Estimates for ideal, clean interfaces

P4132 Ta3Al2C(100) on P6/mmm YB2(10-11)
functional: ML-predicted r2SCAN+rVV10
W_sep: 4.1 J/m²

Y5Ge3(0001) [P6_3/mcm] on top of KLaS2(0001) [R-3m]
functional: ML-predicted r2SCAN+rVV10
remark: this method failed a lab check: work of separation
W_sep: 0.88 J/m²

RbAu(100) [Pm-3m] on top of InGaP2(100) [P-4m2] [zincblende (110)]
functional: ML-predicted r2SCAN+rVV10
W_sep: 1.05 J/m²

Fd-3m YIr2(110) on Cmcm ScSi(010)
functional: ML-predicted r2SCAN+rVV10
W_sep: 3.93 J/m²

P63/mmc AuSn(10-10) on F-43m BeTe(100)
functional: ML-predicted r2SCAN+rVV10
remark: this method failed a lab check: work of separation
W_sep: 0.89 J/m²

C2/m SrBi2O4(100) on Pmn21 Cu2ZnSiS4(010)
functional: ML-predicted r2SCAN+rVV10
W_sep: 0.35 J/m²

P63/mmc VP(10-10) on Fm-3m AgCl(100)
functional: ML-predicted r2SCAN+rVV10
remark: this method failed a lab check: work of separation
W_sep: 0.94 J/m²

I-42m Ag2BaGeS4(100) on P63/mmc SrIn2P2(0001)
functional: ML-predicted r2SCAN+rVV10
W_sep: 1.25 J/m²

I41md NbAs(001) on P2/c ScTaO4(110)
functional: ML-predicted r2SCAN+rVV10
remark: this method failed a lab check: work of separation
W_sep: 1.52 J/m²

VB(010) [Cmcm] on top of TbHg(110) [Pm-3m]
functional: ML-predicted r2SCAN+rVV10
W_sep: 3.42 J/m²

SrY2O4(100) [Pnma] on top of NaLuS2(0001) [R-3m]
functional: ML-predicted r2SCAN+rVV10
W_sep: 0.85 J/m²

Cmc21 Y3GaO6(110) on P42/nmc ZrO2(100)
functional: ML-predicted r2SCAN+rVV10
W_sep: 2.12 J/m²

CuNbO3(110) [C2/m] on top of YNiBi(110) [F-43m]
functional: ML-predicted r2SCAN+rVV10
W_sep: 1.46 J/m²

IrGe(001) [Pnma] on top of PbO(100) [Pbcm]
functional: ML-predicted r2SCAN+rVV10
remark: this method failed a lab check: work of separation
W_sep: 0.53 J/m²

HfPdSn(110) [F-43m] on top of CaF2(110) [Fm-3m]
functional: ML-predicted r2SCAN+rVV10
W_sep: 0.99 J/m²

HgIn(01-12) [R-3m] on top of W(100) [Im-3m]
functional: ML-predicted r2SCAN+rVV10
W_sep: 2.94 J/m²

Pd(001) on BeO(11−20) (wurtzite structure)
functional: ML-predicted r2SCAN+rVV10
remark: this method failed a lab check: a work of adhesion's change between two substrates
W_sep: 0.87 J/m²

ThSe(100) [Fm-3m] on top of Co2B(110) [I4/mcm]
functional: ML-predicted r2SCAN+rVV10
W_sep: 3.17 J/m²

CrSBr(001) [Pmmn] on top of AgBr(100) [Fm-3m]
functional: ML-predicted r2SCAN+rVV10
W_sep: 0.25 J/m²

Fm-3m LuS(100) on Pm-3m PdCu3(111)
functional: ML-predicted r2SCAN+rVV10
W_sep: 2.24 J/m²

Al(100) [Fm-3m] on top of Ru(0001) [P6_3/mmc]
functional: ML-predicted r2SCAN+rVV10
W_sep: 4.55 J/m²

Ru5Si3(100) [Pbam] on top of Ag3Sn(021) [Pmmn]
functional: ML-predicted r2SCAN+rVV10
W_sep: 2.7 J/m²

TaTe4(100) [P4/mcc] on top of Mo3B2(100) [P4/mbm]
functional: ML-predicted r2SCAN+rVV10
W_sep: 2.41 J/m²

Na2HgO2(001) [I4/mmm] on top of SnO2(101) [P4_2/mnm]
functional: ML-predicted r2SCAN+rVV10
W_sep: 0.52 J/m²